The point defect P_S in monoclinic NbS4 (#15) was studied in ML-r2SCAN+rVV10 with HSE06 band edges (remark: further charges may be stable), where its transition level above valence band (0/-1) equals 0.71 eV. The point defect Ge_P in rhombohedral Mg3P2 (#167) was studied in ML-r2SCAN with HSE06 band edges (remark: further charges may be stable), where its transition level above valence band (0/-1) equals 0.80 eV. Within ML-r2SCAN with HSE06 band edges, the point defect N_O in triclinic WCu2O4 (#2) (remark: further charges may be stable) is found to have a transition level above valence band (0/-1) of 0.67 eV. The point defect Al_Si in monoclinic GeSiS3 (#14) was studied in ML-r2SCAN+rVV10 with HSE06 band edges (remark: further charges may be stable), where its transition level above valence band (0/-1) equals 0.56 eV. Within ML-r2SCAN with HSE06 band edges, the point defect Zr_Er in orthorhombic ErSrO2Br (#63) (remark: further charges may be stable; 4f levels left out) is found to have a transition level above valence band (0/-1) of 5.47 eV. Within ML-DD-RSH-CAM, Hf on Sr's site in SrMg(CO3)2 (R-3) (remark: further charges may be stable) is found to have a transition level above valence band (0/-1) of 8.00 eV. The point defect F_i in rhombohedral Al3LiK2F12 (#166) was studied in ML-r2SCAN with HSE06 band edges (remark: further charges may be stable), where its transition level above valence band (0/-1) equals 3.28 eV. Within ML-r2SCAN with HSE06 band edges, a vanadium dopant on a Ge site in chalcopyrite BeGeP2 (remark: further charges may be stable) is found to have a transition level above valence band (0/-1) of 0.73 eV. Within ML-r2SCAN+rVV10 with HSE06 band edges, K on Ba's site in Ba3Al3As5 (R-3c) (remark: further charges may be stable) is found to have a transition level above valence band (0/-1) of 0.13 eV. Hf vacancy in K2HfTe3 (C2/m) was studied in ML-r2SCAN+rVV10 with HSE06 band edges (remark: further charges may be stable), where its transition level above valence band (0/-1) equals 0.59 eV. The point defect N_O in orthorhombic InBiO3 (#33) was studied in ML-r2SCAN with HSE06 band edges (remark: further charges may be stable), where its transition level above valence band (0/-1) equals 1.12 eV. Within ML-HSE06, Cr on Zr's site in Bi2ZnZrO6 (R3) (remark: further charges may be stable) is found to have a transition level above valence band (0/-1) of 1.37 eV.